Estimates from a network trained on simulations for materials that may not exist:

LaB6/GaN(000-1) by ML-r²SCAN with HSE06 band edges (remark: this method failed a lab check) -> Schottky barrier height for electrons 0.98 eV
VNi2/β-Ga2O3(001) by ML-r²SCAN with HSE06 band edges (remark: this method failed a lab check) -> Schottky barrier height for electrons 0.20 eV
ScRu on InAlP2(110) by ML-r²SCAN with HSE06 band edges (remark: this method failed a lab check) -> Schottky barrier height for electrons 0.93 eV
TiCu/Si(001) by ML-r²SCAN with HSE06 band edges (remark: this method failed a lab check) -> Schottky barrier height for electrons 0.30 eV
Hf2Ga3/β-Ga2O3(001) by ML-r²SCAN with HSE06 band edges (remark: this method failed a lab check) -> Schottky barrier height for electrons 0.02 eV
GdB2/diamond(001) by ML-r²SCAN with HSE06 band edges (remark: this method failed a lab check; 4f levels left out) -> Schottky barrier height for electrons 4.18 eV
TiZn2/3C-SiC(110) by ML-r²SCAN with HSE06 band edges (remark: this method failed a lab check) -> Schottky barrier height for electrons 0.40 eV
NbIr/c-BN(110) by ML-r²SCAN with HSE06 band edges (remark: this method failed a lab check) -> Schottky barrier height for electrons 3.05 eV
TaPd2/InAlAs2(110) by ML-r²SCAN with HSE06 band edges (remark: this method failed a lab check) -> Schottky barrier height for electrons 0.52 eV
Mo3Ge on GaAs(001) by ML-r²SCAN with HSE06 band edges (remark: this method failed a lab check) -> Schottky barrier height for electrons 0.63 eV
ScRh3/GaAs(110) by ML-r²SCAN with HSE06 band edges (remark: this method failed a lab check) -> Schottky barrier height for electrons 0.52 eV
Ti2In5 on Ge(110) by ML-r²SCAN with HSE06 band edges (remark: this method failed a lab check) -> Schottky barrier height for electrons 0.57 eV
ErH2 on GaN(0001) by ML-r²SCAN with HSE06 band edges (remark: this method failed a lab check; 4f levels left out) -> Schottky barrier height for electrons 0.64 eV
TaCr2/Ga2AsP(001) by ML-r²SCAN with HSE06 band edges (remark: this method failed a lab check) -> Schottky barrier height for electrons 1.00 eV
TiOs/N-terminated diamond(110) by ML-r²SCAN with HSE06 band edges (remark: this method failed a lab check) -> Schottky barrier height for electrons 2.69 eV
La5Si3/3C-SiC(110) by ML-r²SCAN with HSE06 band edges (remark: this method failed a lab check) -> Schottky barrier height for electrons 0.56 eV
PdSn4/SiGe(110) by ML-r²SCAN with HSE06 band edges (remark: this method failed a lab check) -> Schottky barrier height for electrons 0.84 eV
Hf2Cu on 4H-SiC(0001) by ML-r²SCAN with HSE06 band edges (remark: this method failed a lab check) -> Schottky barrier height for electrons 1.18 eV
RhSn2/β-Ga2O3(100) by ML-r²SCAN with HSE06 band edges (remark: this method failed a lab check) -> Schottky barrier height for electrons 0.62 eV
LaPd3/AlP(001) by ML-r²SCAN with HSE06 band edges (remark: this method failed a lab check) -> Schottky barrier height for electrons 0.65 eV
IrSn2/AlGaN2(0001) by ML-r²SCAN with HSE06 band edges (remark: this method failed a lab check) -> Schottky barrier height for electrons 1.57 eV
Zr2Si/6H-SiC(000-1) by ML-r²SCAN with HSE06 band edges (remark: this method failed a lab check) -> Schottky barrier height for electrons 1.14 eV
Pt3Pb on ZnO(000-1) by ML-r²SCAN with HSE06 band edges (remark: this method failed a lab check) -> Schottky barrier height for electrons 0.69 eV
Mo3Ga on ZnO(000-1) by ML-r²SCAN with HSE06 band edges (remark: this method failed a lab check) -> Schottky barrier height for electrons 0.06 eV
Ta2Ni/O-terminated diamond(110) by ML-r²SCAN with HSE06 band edges (remark: this method failed a lab check) -> Schottky barrier height for electrons 3.04 eV
V5Si3/α-Ga2O3(0001) by ML-r²SCAN with HSE06 band edges (remark: this method failed a lab check) -> Schottky barrier height for electrons 0.31 eV
PdCu3/Ge(111) by ML-r²SCAN with HSE06 band edges (remark: this method failed a lab check) -> Schottky barrier height for electrons 0.64 eV
VP on Si(001) by ML-r²SCAN with HSE06 band edges (remark: this method failed a lab check) -> Schottky barrier height for electrons 0.54 eV
HfPt3/O-terminated diamond(001) by ML-r²SCAN with HSE06 band edges (remark: this method failed a lab check) -> Schottky barrier height for electrons 3.30 eV
Pd2Ga/H-terminated diamond(111) by ML-r²SCAN with HSE06 band edges (remark: this method failed a lab check) -> Schottky barrier height for electrons 4.77 eV
Zr3In/4H-SiC(000-1) by ML-r²SCAN with HSE06 band edges (remark: this method failed a lab check) -> Schottky barrier height for electrons 0.99 eV
ScAs/O-terminated diamond(110) by ML-r²SCAN with HSE06 band edges (remark: this method failed a lab check) -> Schottky barrier height for electrons 3.50 eV